crystal & space group & method & remark & result \\
\hline
Zr$_3$La–a-HfSiO$_4$ interface, with 4.5 O/nm² at the interface & - & ML-r2SCAN & a learned potential made the glass; this method failed a lab check & effective work function of the metal on the dielectric 3.7 eV \\
Zn2IrP2 & P4/mbm & ML-r2SCAN & - & formation energy from the elements -0.2 eV per atom \\
Ac$_3$Fe$_6$Si$_9$PdRh$_3$ & I4mm & ML-r2SCAN & - & bulk resistivity at room temperature 60 μΩ·cm \\
PuMg$_2$WF$_{12}$ & Pnc2 & ML-HSE06 & - & predicted band gap 1.5 eV \\
1L GaTe supported on ZrSiS & - & ML-r²SCAN+rVV10 & - & work of adhesion W$_{adh}$ for rigid separation 0.3 J m⁻² \\
I4/mmm SrGa4(103) on F-43m BeS(100), fit 2 & - & ML-r²SCAN+rVV10 & this method failed a lab check & work of separation W$_{sep}$ 0.9 J m⁻² \\
amorphous Sn68Al11In11Ge10 oxide & - & ML-r²SCAN+rVV10 & a learned potential made the glass & Young's modulus (Y) 125 GPa \\
β-AlGaO$_3$/β-Ga$_2$O$_3$ heterojunction, pseudomorphic on β-Al$_{0.5}$Ga$_{1.5}$O$_3$(001) & - & an ML model of a dielectric-dependent hybrid + SOC & this method failed a lab check & valence band offset of the first layer with respect to the second layer -0.1 eV \\